According to ML-r2SCAN meta-GGA, the Pd–V antisite pair in orthorhombic Pd1 V1 in Cmmm, no. 65 (charge: 0) has a formation energy of a close antisite pair of 0.79 eV.